Surrogate-model predictions

We ran ML-predicted HSE06 on C on Zr's site next to S on O's site in monoclinic ZrO2 and found that its binding energy (positive if they attract) (Fermi level at the host's own trapped hole's level) is 2.24 eV. We ran surrogate HSE06 on a vacancy on the Al sublattice and Ag substituting for Al side by side in wurtzite AlN and found that its Fermi-level-dependent binding energy at the conduction band's bottom is -2.01 eV. We ran surrogate HSE06 on an interstitial F atom directly beside In substituting for Si in 4H-SiC in P63mc and found that its binding energy for In_Si(0) + F_i(+1) → In_Si–F_i(+1) is 0.44 eV. We ran surrogate HSE06 on Te on the O sublattice paired with a vacancy on the O sublattice at nearest-neighbour distance in monoclinic HfO2 and found that its binding energy (positive if they attract) (Te_O(0) + v_O(+1) → Te_O–v_O(+1)) is 1.31 eV.